Machine-learning estimates, not calculations

Compound	System	Theory	Result
monoclinic ZrO2	complex of one Cl atom in an interstitial position and a single N atom replacing O at nearest-neighbour separation	surrogate HSE06	energy released by the reaction N_O(+4) + Cl_i(+1) → N_O–Cl_i(+5) 0.21 eV
diamond cubic Si	In at a Si site paired with a N atom at an interstitial site	ML-HSE06	charge-conserving binding energy for In_Si(-1) + N_i(+1) → In_Si–N_i(0) 1.09 eV